Ac3La3In2Ni2Se14 [P321] (at 300 K) was studied in ML-r²SCAN, where its isotopically pure lattice thermal conductivity equals 0.62 W/(m K).
Within ML-r²SCAN, YAuSnS3 [Pm-3n, no. 223] (temperature: 300) is found to have a mean lattice thermal conductivity with one isotope of each element at 300 K by the Boltzmann equation in r2SCAN of 0.87 W/(m K).
K3RbSm4S8 [R-3m, no. 166] (for T = 300 K) was studied in ML-r2SCAN+rVV10, where its isotopically pure lattice thermal conductivity equals 3.3 W/(m K).
Within ML-r²SCAN, Zr(PO4)F [C2/c] (at 300 K) is found to have an isotopically pure lattice thermal conductivity of 4.3 W/(m K).
Within ML-r²SCAN, Bi3SbS6 [C2/m] (at 300 K) is found to have an isotopically pure lattice thermal conductivity of 1.17 W/(m K).
SrCa7Ti16O40 [P63/m, no. 176] (for T = 300 K) was studied in ML-r²SCAN, where its isotopically pure lattice thermal conductivity equals 2.15 W/(m K).
HfWO5 [P21/c, no. 14] (temperature: 300) was studied in ML-r²SCAN, where its mean lattice thermal conductivity with one isotope of each element at 300 K by the Boltzmann equation in r2SCAN equals 4.4 W/(m K).
Within ML-r²SCAN, Ru4H3BC12O12 [Cm, no. 8] (for T = 300 K) is found to have an isotopically pure lattice thermal conductivity of 1.55 W/(m K).
BaHg2Se3 [Cc] was studied in ML-r²SCAN, where its mean lattice thermal conductivity with one isotope of each element at 300 K by the Boltzmann equation in r2SCAN equals 0.316 W/(m K).
Y2ZnS4 [Pnma, no. 62] was studied in ML-r²SCAN, where its mean lattice thermal conductivity with one isotope of each element at 300 K by the Boltzmann equation in r2SCAN equals 4.2 W/(m K).
BaSrAuO3 [C2/m] (at 300 K) was studied in ML-r²SCAN, where its isotopically pure lattice thermal conductivity equals 3.13 W/(m K).
Within ML-r²SCAN, Li2Be6GaBO10 [P21/c, no. 14] (for T = 300 K) is found to have an isotopically pure lattice thermal conductivity of 19.3 W/(m K).